{"formula": "Ho3SbO3", "sg": "C2/m", "case": "(010) surface, from the bulk band edges", "xc": "ML-r²SCAN", "remark": "4f levels left out", "valence band maximum below the vacuum level [eV]": 2.84}
{"formula": "Au₄Rh₇Sb₆", "sg": "Im3̄m", "xc": "ML-r²SCAN", "B0 [GPa]": 158}
{"formula": "Nb₄AlAsRu₁₀", "sg": "P2₁2₁2₁", "xc": "ML-r²SCAN", "formation energy from the elements [eV per atom]": -0.35}
{"formula": "amorphous Ti₀.₅₁Ge₀.₃₈Ta₀.₁₁O₂.₀₅₅", "xc": "ML-r²SCAN", "remark": "a learned potential made the glass", "static relative permittivity εr": 15.0}
{"formula": "ZnFe₄S₈", "sg": "F4̄3m", "xc": "ML-HSE06", "predicted band gap [eV]": 0.00}
{"formula": "Zr₄PdPt", "sg": "P4/mcc", "xc": "ML-r²SCAN", "G-modulus [GPa]": 22.2}
{"formula": "Ca₃Cu₂Ge₃", "sg": "Cmcm", "case": "neutral copper monovacancy (VCu), Cu-rich conditions", "xc": "ML-r²SCAN", "defect formation enthalpy ΔHf [eV]": 0.95}
{"formula": "Ti₉Zn₂Al", "sg": "P4/mmm", "xc": "ML-r²SCAN", "plasma energy ħω_p [eV]": 2.46}
{"formula": "TiNi/3C-SiC(001) contact", "xc": "ML-r2SCAN with HSE06 band edges", "remark": "this method failed a lab check", "n-type barrier height [eV]": 0.35}
{"formula": "Ag₂GeS₃(100) covered by Al₄CO₄(110)", "xc": "ML-r2SCAN+rVV10 with HSE06 band edges", "valence band step from Ag₂GeS₃ to Al₄CO₄ [eV]": -1.21}
{"formula": "ZnSnP₂(110) covered by MnTe(112̄0)", "xc": "ML-r2SCAN+rVV10 with HSE06 band edges", "valence band step from ZnSnP₂ to MnTe [eV]": 0.52}
{"formula": "bilayer GeTeS", "xc": "ML-r2SCAN+rVV10", "remark": "this method failed a lab check", "work of separation W_sep [J/m²]": 0.265}
{"formula": "P63/mmc YCuO2(10-10) on P-421m BaSe3(100)", "xc": "ML-r2SCAN+rVV10 with HSE06 band edges", "valence band step from BaSe₃ to YCuO₂ [eV]": -0.29}
{"formula": "amorphous Si–B–N (11 at.% Si, 29 at.% B and 60 at.% N, ρ = 2.225 g/cm³)", "xc": "ML-r2SCAN+rVV10", "remark": "a learned potential made the glass", "formation energy per atom [eV per atom]": -1.01}
{"formula": "ordered NbSe₁.₅S₀.₅", "sg": "P3m1", "xc": "ML-HSE06", "predicted band gap [eV]": 0.00}
{"formula": "La₂Zr₂Cu₁₂I₂O₁₉", "sg": "Pmm2", "xc": "ML-HSE06", "predicted band gap [eV]": 0.25}
{"formula": "In0.875Ga0.125As0.8125P0.1875/In0.6875Al0.3125As0.625P0.375 on InAs(110)", "xc": "ML-HSE06 + spin-orbit coupling", "remark": "this method failed a lab check", "conduction band step from In₀.₈₇₅Ga₀.₁₂₅As₀.₈₁₂₅P₀.₁₈₇₅ to In₀.₆₈₇₅Al₀.₃₁₂₅As₀.₆₂₅P₀.₃₇₅ [eV]": 0.36}
{"formula": "1L α-In₂Se₃ (octahedral In down) contacted by Cd(0001)", "xc": "ML-r2SCAN+rVV10 with HSE06 band edges", "remark": "this method failed a lab check", "n-type barrier height [eV]": -0.57}
{"formula": "Ni2Si on AlGaN2(0001)", "xc": "ML-r²SCAN", "interfacial energy σ [J/m²]": 1.99}
{"formula": "Ga₂HfS₅", "sg": "P2", "case": "(011) surface", "xc": "ML-r2SCAN+rVV10", "valence band maximum below the vacuum level [eV]": 6.41}
{"formula": "LaS(100)/TbN(100) interface", "xc": "ML-r2SCAN+rVV10 with HSE06 band edges", "remark": "this method failed a lab check; 4f levels left out", "n-type barrier height [eV]": -0.39}
{"formula": "Ba₃Se₂MoO₉", "sg": "P6₃/mmc", "xc": "ML-r2SCAN+U and HSE06", "low-frequency dielectric constant": 18.6}
{"formula": "C₆H₆N₂O₃", "sg": "P1̄", "xc": "ML-HSE06", "high-frequency dielectric constant": 2.90}
{"formula": "amorphous Al₀.₅₇La₀.₂Ti₀.₁₆Si₀.₀₇O₁.₆₁₅", "xc": "ML-r²SCAN", "remark": "a learned potential made the glass", "predicted energy gap including band tails [eV]": 3.46}
{"formula": "ThMg₂Pd₅Pt₂Rh₁₄", "sg": "Amm2", "xc": "ML-r²SCAN", "predicted band gap [eV]": 0.00}
{"formula": "Ta(O₂)F₅", "sg": "Imm2", "xc": "ML-r2SCAN+rVV10", "B0 [GPa]": 17.1}
{"formula": "TiAl₃(101) on a MoSe₂(0001) substrate", "xc": "ML-r2SCAN+rVV10", "remark": "this method failed a lab check", "W_sep [J/m²]": 0.91}
{"formula": "SrZrO₃/NaNb₀.₅Sb₀.₅O₃, strained to NdGaO₃ (001)", "xc": "an ML model of a dielectric-dependent hybrid + spin-orbit coupling", "remark": "this method failed a lab check", "conduction band step from SrZrO₃ to NaNb₀.₅Sb₀.₅O₃ [eV]": -1.24}
{"formula": "Sb(0001) on LiNbO₃(112̄0) (lithium niobate type)", "xc": "ML-r2SCAN+rVV10", "remark": "this method failed a lab check", "W_sep [J/m²]": 0.31}
{"formula": "ThN(100)/Ba₅Sb₄(001) interface", "xc": "ML-r2SCAN+rVV10 with HSE06 band edges", "remark": "this method failed a lab check", "n-type barrier height [eV]": 0.09}
{"formula": "Ag₆AuZn", "sg": "P6̄m2", "xc": "ML-r²SCAN", "G-modulus [GPa]": 27.9}
{"formula": "La2RbAg3Sb4", "sg": "P-4m2", "xc": "ML-r2SCAN+rVV10", "plasma energy ħω_p [eV]": 3.87}